YLuO3/BiAlO3 heterojunction, (001) orientation, at the in-plane lattice constant of YGa0.75Lu0.25O3 by an ML model of a dielectric-dependent hybrid+SOC (remark: this method failed a lab check) → CBO (BiAlO3 − YLuO3) -3.3 eV
β-AlxIn1−xGaO3 (x = 0.5)/β-(AlxGa1−x)2O3 (x = 0.25) heterojunction, (010) orientation, at the in-plane lattice constant of β-Al0.5Ga1.5O3 by an ML model of a dielectric-dependent hybrid+SOC (remark: this method failed a lab check) → CBO (β-Al0.5Ga1.5O3 − β-Al0.5In0.5GaO3) 0.7 eV